Estimated by a model fitted to DFT

* HfO2 (Pca21), Lu on Hf's site next to interstitial Ni: ML-predicted HSE06 binding energy (positive if they attract) (Lu_Hf(-1) + Ni_i(-2) → Lu_Hf–Ni_i(-3)) 0.05 eV